SrSn2As2(0001) deposited on SnF3(100) was studied in ML-r²SCAN+rVV10 (remark: this method failed a lab check), where its work of separation W_sep equals 0.27 J/m².